1. β-Al0.75Ga1.25O3/β-Al0.25In0.5Ga1.25O3 on β-Al0.75In0.25GaO3(−201): an ML model of a dielectric-dependent hybrid with spin–orbit coupling (remark: this method failed a lab check) conduction band step from β-Al₀.₇₅Ga₁.₂₅O₃ to β-Al₀.₂₅In₀.₅Ga₁.₂₅O₃ -0.59 eV
2. amorphous Si59Al31Ti10 oxide: ML-r2SCAN (remark: a learned potential made the glass) static dielectric constant 5.53
3. Al2AsS (space group P4/mmm), (110) surface: ML-r2SCAN E_surf 0.34 J m⁻²
4. lanthanum antimonide La₃Sb (space group P4₂/n), (120) facet: ML-PBEsol electron work function 2.94 eV
5. La-In-Sn compound La₂InSn (space group Amm2): ML-r2SCAN E_f -0.82 eV atom⁻¹
6. SnGa₂HgAsP₃ (space group Cm): ML-r2SCAN high-frequency dielectric constant ε_∞ (r2SCAN) 12.4
7. Li2Ga2O4 (space group P21/c), at 300 K: ML-r2SCAN lattice contribution to thermal conductivity in the isotopically pure limit 14.6 W/mK
8. film of AuCa on ZrO₂: ML-r2SCAN (remark: a learned potential made the glass) work of separation with slabs frozen at the interface geometry 2.45 J m⁻²
9. PdTe₂–HfSe₂ monolayer interface: ML-r2SCAN+rVV10 unrelaxed interfacial cleavage energy 0.26 J m⁻²
10. rubidium hydride RbH (space group Fm-3m), point defect Ca_Rb: ML-HSE06 (remark: further charges may be stable) (0/+) donor level above the valence band 3.87 eV
11. Au-Pd compound Au₃Pd₅ (space group Cmmm), (021) facet: ML-BEEF-vdW, on RPBE's structures energy of adsorption E_ad of hydrogen at the BEEF-vdW level -0.37 eV
12. orthorhombic BaGeO₃(001)/cubic RbAu(110) interface: ML-r2SCAN+rVV10 with HSE06 band edges valence band step from RbAu to BaGeO₃ -3.70 eV
13. amorphous Ca₂₂.₃₅Si₂₀.₆Al₀.₈₈O₃₈.₇₆N₁₇.₄₁: ML-r2SCAN+rVV10 (remark: a learned potential made the glass) elastic modulus 95 GPa
14. Cu5Ga3S (space group P4/nmm), (001) surface: an ML model of the study of adsorption in HSE06+D4 (starting from r2SCAN's structures) HSE06-D4 E_ad of H 0.41 eV
15. ZnIn7Ga8Ag48 (space group P-6m2): ML-r2SCAN E_f 0.00 eV atom⁻¹
16. I41/amd Mo2N(100) on Pm-3m YB6(111): ML-r2SCAN+rVV10 (remark: this method failed a lab check) interface separation energy 2.66 J m⁻²